Estimates, from a fitted model

compound | ML-estimated hardness [GPa]
HfCu5Si2, 6.3
Na0.98Sb0.02Ga4, 2.72
SrMnNi, 2.55
LiLuO2, 6.3
AlAuO3, 10.8
Sr5Pb, 0.61
Y2Cu2Al, 4.72
Hf2Co4C5, 15.0
Ti0.06W0.94C, 29.0
KAgZrLa3, 1.16
GeFe0.82Mn1.18B2, 9.6
TePd2C, 2.97
SSb2, 1.14
P63/mcm Cs3N, 0.67
ZrNbTaTiVC5, 30.2
F-43m Eu4SnPd, 1.41